{"compound": "C13H12CuN3S2", "space_group": "P-1", "method": "ML-r2SCAN+rVV10 shifted to the HSE06 gap", "estimated onset–gap separation (E_onset − E_gap) [eV]": 0.07}